Estimates, from a fitted model

The ML-estimated polycrystalline Young's modulus of Gd2SrB2O7 lies near 142 GPa.
RT ML-estimated modulus of elasticity of Cr2RhC: 283 GPa